Within ML-r2SCAN+rVV10, the (310) face of LaGa3N4 (space group No. 215) is found to have a surface energy γ of 1.22 J/m^2.
BeHgSi2As4 (space group No. 82) was studied in ML-r2SCAN meta-GGA, where its effective hole mass equals 0.36 m_0.